ML-r2SCAN meta-GGA gives SrY2PO2N3 in Fmm2 a shear elastic modulus of 93 GPa. ML-r2SCAN+U gives TlFe(AlO3)2 in P21/m a shear elastic modulus of 88 GPa. ML-r2SCAN meta-GGA predicts that Zr₄CuAgMoPd₁₄ in #65 has a shear elastic modulus of 74 GPa. ML-r2SCAN meta-GGA predicts that MnFe₂CuSi₄ in #107 has a shear elastic modulus of 128 GPa. ML-r2SCAN meta-GGA predicts that Sc₄Hf₃N₈ in #166 has a shear elastic modulus of 137 GPa. ML-r2SCAN meta-GGA predicts that Li₂InVF₆ in #1 has a shear elastic modulus of 15.1 GPa. ML-r2SCAN+rVV10 gives K₁₆Sr₂Mg₉NF₃₅ in #44 a shear elastic modulus of 34.9 GPa. ML-r2SCAN meta-GGA predicts that Au₁₄SnSb in #38 has a shear elastic modulus of 14.7 GPa. ML-r2SCAN meta-GGA gives Sr2SbH in R-3m a shear elastic modulus of 22.6 GPa. ML-r2SCAN+rVV10 predicts that BaSr₃Li₈Sn₄Te₁₆ in #121 has a shear elastic modulus of 13.1 GPa. ML-r2SCAN meta-GGA gives Sr₂Pr₂IrRu₂O₁₀ in #14 a shear elastic modulus of 64 GPa. ML-r2SCAN meta-GGA gives CsRbH₂S₄O₁₄ in #4 a shear elastic modulus of 7.5 GPa.